Properties predicted by machine learning for known or invented materials (not first-principles results):

BaAl$_{2}$Se$_{4}$ (Fddd, #70), Al antisite on the Se site ($\mathrm{Al_{Se}}$) by ML-DD-RSH-CAM (remark: further charges may be stable) → (+/0) defect level above the top of the valence band 2.54 eV
BaHf$_{2}$O$_{5}$ (C2/m, #12), Ta on the Hf site ($\mathrm{Ta_{Hf}}$) by ML-hybrid DFT (HSE06) (remark: further charges may be stable) → (+/0) defect level above the top of the valence band 4.29 eV
CoScTe (F$\bar{4}$3m, #216), O on the Te site ($\mathrm{O_{Te}}$) by ML-hybrid DFT (HSE06) (remark: further charges may be stable) → (+/0) defect level above the top of the valence band 0.30 eV
AgInSe$_{2}$ (silver indium selenide) (I$\bar{4}$2d, #122), Zr on the In site ($\mathrm{Zr_{In}}$) by ML-hybrid DFT (HSE06) (remark: further charges may be stable) → (+/0) defect level above the top of the valence band 0.93 eV
K$_{2}$Be$_{2}$O$_{3}$ (P2$_{1}$/c, #14), Cl on the O site ($\mathrm{Cl_{O}}$) by ML-hybrid DFT (HSE06) (remark: further charges may be stable) → (+/0) defect level above the top of the valence band 4.63 eV
HfO2 (P42/mnm), Nb on Hf's site by ML-r2SCAN with HSE06 band edges (remark: further charges may be stable) → (+/0) defect level above the top of the valence band 3.66 eV
CaGa4O7 (Pmn21), interstitial Ca by ML-r2SCAN with HSE06 band edges (remark: further charges may be stable) → (+/0) defect level above the top of the valence band 4.52 eV
Lu2O3 (Ia-3), O vacancy by ML-PBE0 (remark: further charges may be stable) → (+/0) defect level above the top of the valence band 4.30 eV